formula	symmetry	case	method	remark	result
orthorhombic Cd1 Mg2 Se3	Fdd2	Cd vacancy (V_Cd), in the growth that favours it most	ML-r²SCAN with HSE06 band edges	further charges may be stable	energy of formation for net charge +1 with the electron chemical potential at the VBM 2.16 eV
MgP2O4	P42/mbc	at 300 K	ML-r2SCAN	-	frequency at which the normalised accumulated lattice thermal conductivity reaches 90% 287 cm⁻¹
orthorhombic In2 La1 N1 Sb1	Cmcm	-	ML-r2SCAN	-	ρ_calc 6.88 g/cm³
triclinic H7 N5 O6 P3	P-1	-	ML-r²SCAN+rVV10 shifted to the HSE06 gap	-	direct absorption onset at α = 10 μm⁻¹ 8.31 eV